Machine-learning estimates for known or invented materials (not first-principles results).

## Zr3Sb deposited on a-Al2O3
ML-r²SCAN results
remark: a learned potential made the glass
rigid work of separation: 1.72 J/m^2

## Be3Hf deposited on a-SiO2
ML-r²SCAN results
remark: a learned potential made the glass
rigid work of separation: 2.60 J/m^2

## La3Ir deposited on a-SiO2
ML-r²SCAN results
remark: a learned potential made the glass
rigid work of separation: 2.54 J/m^2

## crystalline MoTaN2 deposited on a-HfO2, with 2 interfacial O atoms per nm²
ML-r²SCAN results
remark: a learned potential made the glass
rigid work of separation: 3.68 J/m^2

## crystalline Ag3Ta deposited on a-HfO2
ML-r²SCAN results
remark: a learned potential made the glass
rigid work of separation: 1.82 J/m^2

## Hf3Ba deposited on a-ZrO2, with 4.5 interfacial O atoms per nm²
ML-r²SCAN results
remark: a learned potential made the glass
rigid work of separation: 3.29 J/m^2

## AgOs deposited on a-HfSiO4
ML-r²SCAN results
remark: a learned potential made the glass
rigid work of separation: 0.39 J/m^2

## largely disordered TaZn deposited on a-Al2O3
ML-r²SCAN results
remark: a learned potential made the glass
rigid work of separation: 2.65 J/m^2

## crystalline IrN on amorphous ZrO2 with 4.5 O/nm² between them
ML-r²SCAN results
remark: a learned potential made the glass
rigid work of separation: 3.04 J/m^2

## crystalline Zr3TaN4 deposited on a-ZrO2, with 4.5 interfacial O atoms per nm²
ML-r²SCAN results
remark: a learned potential made the glass
rigid work of separation: 5.40 J/m^2

## crystalline ScVN2 deposited on a-Al2O3
ML-r²SCAN results
remark: a learned potential made the glass
rigid work of separation: 1.40 J/m^2

## Mo3Ca deposited on a-SiO2
ML-r²SCAN results
remark: a learned potential made the glass
rigid work of separation: 2.26 J/m^2